According to ML-DFT-r2SCAN, amorphous Se-Ge-As (35 at.% Ge and 15 at.% As, balance Se) (remark: a learned potential made the glass) has a static dielectric constant ε_0 of 13.5.
According to ML-r2SCAN+rVV10, Ho₂TeS₂ (Immm, no. 71) (temperature: 300) has a mean κ_lat at 300 K with no phonon–isotope scattering (r2SCAN phonon BTE) of 4.6 W m⁻¹ K⁻¹.
At the ML-r2SCAN with HSE06 band edges level, LaSi₂ in contact with ZnO (0001̄) (remark: this method failed a lab check) shows an n-type Schottky barrier of -0.05 eV.
According to ML-r2SCAN on a learned potential's paths, migration of the S interstitial in Ce₆SbS₄ (Cmcm, no. 63) (path: the easiest) has a migration barrier of 1.10 eV.
At the ML-DFT-r2SCAN level, the Ir host with Mn solute at T = 500 K shows a grain-boundary segregation free energy ΔG_seg of -0.17 eV.
According to ML-DFT-r2SCAN, NH₄In₄I₅ (Cmm2, no. 35) has an electronic contribution to the dielectric constant from r2SCAN of 6.69.
At the ML model of a learned potential level, amorphous lanthanum aluminum silicon oxide (La₀.₅₈Al₀.₂₈Si₀.₁₄O₁.₅₇) shows a ρ_mass of 5.01 g/cm3.
At the ML-r2SCAN+rVV10 with HSE06 band edges level, Cmcm Nb2B3(010) on P-4m2 AlInP2(001) [zincblende (100)] (remark: this method failed a lab check) shows an n-type Schottky barrier of 1.00 eV.
According to ML-HSE06 with spin–orbit coupling, an In₀.₆₂₅Ga₀.₃₇₅As₀.₆₈₇₅P₀.₃₁₂₅/In₀.₅Al₀.₅As₀.₅Sb₀.₅ heterostructure on a (001) InAs₀.₀₆₂₅P₀.₉₃₇₅ substrate (remark: this method failed a lab check) has a VBO (In₀.₆₂₅Ga₀.₃₇₅As₀.₆₈₇₅P₀.₃₁₂₅ relative to In₀.₅Al₀.₅As₀.₅Sb₀.₅) of -0.42 eV.
According to ML-DFT-r2SCAN, the (110) surface of ScTa3N6 (Pmc21) has a specific surface energy of 1.31 J/m2.
At the ML-DFT-HSE06 level, an Al substitutional on C (Al_C) in Zn₂GeCN₄ (I4̄, no. 82) (remark: further charges may be stable) shows a (+/0) charge transition level above the VBM of 0.36 eV.
According to ML-r2SCANh, Si₂BC₂P (P1̄, no. 2) has a static dielectric constant ε_0 of 9.8.